Formula  Symmetry  System  Functional  Vacuum work function [eV]
BaVP  P4/nmm, tetragonal  (001)-oriented surface  ML-r2SCAN+rVV10  2.82